Surrogate-model predictions

Mo<sub>2</sub>C(101) on a Ga(111) substrate; ML-r2SCAN+rVV10; interface separation energy: 3.33 J/m^2
PtGe<sub>2</sub>(010) on a TiGa<sub>3</sub>(001) substrate; ML-r2SCAN+rVV10; interface separation energy: 2.5 J/m^2
Li(110)/PtCoO<sub>2</sub>(11−20) (delafossite structure) stack; ML-r2SCAN+rVV10 (remark: this method has passed no lab check, and failed one on pairs that react); work of interfacial separation per unit area: 2.78 J/m^2
Hf<sub>3</sub>Ge(100) on a SrMoO<sub>4</sub>(001) substrate; ML-r2SCAN+rVV10 (remark: this method failed a lab check: work of separation); interface separation energy: 2.09 J/m^2
Ag(111) on WSi-ended W5Si3(110) (W5Si3 structure); ML-r2SCAN+rVV10 (remark: this method has passed no lab check, and failed one on pairs that react); work of interfacial separation per unit area: 2.81 J/m^2
fcc Co(111) on a CdSnAs<sub>2</sub>(110) substrate; ML-r2SCAN+rVV10 (remark: this method failed a lab check: work of separation); interface separation energy: 2.07 J/m^2
I4/mcm Zr2Si(101) on I41/a SrAu2O4(112); ML-r2SCAN+rVV10 (remark: this method failed a lab check: work of separation); interface separation energy: 5.66 J/m^2
NdMg<sub>2</sub>(111) on a Hf<sub>2</sub>S(0001) substrate; ML-r2SCAN+rVV10; interface separation energy: 2.64 J/m^2
Pm-3m ScF3(110) on P4mm BaTiO3(100); ML-r2SCAN+rVV10; interface separation energy: 0.69 J/m^2
ScSe(100) on a LaTaO<sub>4</sub>(001) substrate; ML-r2SCAN+rVV10 (remark: this method failed a lab check: work of separation); interface separation energy: 0.94 J/m^2
CdAs<sub>2</sub>(110) on a SnO<sub>2</sub>(101) substrate; ML-r2SCAN+rVV10; interface separation energy: 0.96 J/m^2
tetragonal YSi<sub>2</sub>(101) on a GaP(110) substrate; ML-r2SCAN+rVV10 (remark: this method failed a lab check: work of separation); interface separation energy: 1.24 J/m^2